Machine-learning estimates, not calculations

With estimated r2SCAN+rVV10, we obtain for a film of Co₂B(110) on TaSi₂(0001) a work of separation W_sep of 4.81 J m⁻².